- La4Zn2PdPtO12 in R-3: ML-r2SCAN Fröhlich coupling constant α for electrons 2.59
- Hf2CoIrSb2 in I-42d: ML-r2SCAN Fröhlich coupling constant α for electrons 0.52
- Hg4As6O11 in C2/c: ML-r2SCAN+rVV10 and r2SCAN Fröhlich coupling constant α for electrons 2.34
- B2Te3 in Cc: ML-r2SCAN+rVV10 and r2SCAN Fröhlich coupling constant α for electrons 0.052
- Th3Tl8Cu2Te9Se8 in P-1: ML-r2SCAN+rVV10 and r2SCAN Fröhlich coupling constant α for electrons 1.30
- MgHgCd2Se4 in I-42m: ML-r2SCAN+rVV10 and r2SCAN Fröhlich coupling constant α for electrons 0.51
- Mg4CaS5 in I-4m2: ML-r2SCAN Fröhlich coupling constant α for electrons 1.44
- K2Mo2O7 in P-1: ML-r2SCAN Fröhlich coupling constant α for electrons 11.5
- Ga3BiS15 in Immm: ML-r2SCAN+rVV10 and r2SCAN Fröhlich coupling constant α for electrons 2.06
- SrMgTe2 in I-42d: ML-r2SCAN Fröhlich coupling constant α for electrons 1.75
- Cu3PSe2O2 in Pmn21: ML-r2SCAN Fröhlich coupling constant α for electrons 0.58
- InRhO3 perovskite: ML-r2SCAN Fröhlich coupling constant α for electrons 1.12
- AgZnBiTe3 in Cm: ML-r2SCAN+rVV10 and r2SCAN Fröhlich coupling constant α for electrons 0.39
- Sn3ZrTi2O9 in Pmm2: ML-r2SCAN Fröhlich coupling constant α for electrons 3.64
- Sr2Ho(BO3)2I in P21/m: ML-r2SCAN Fröhlich coupling constant α for electrons 3.20
- InLuO3 in Pnma: ML-r2SCAN Fröhlich coupling constant α for electrons 1.92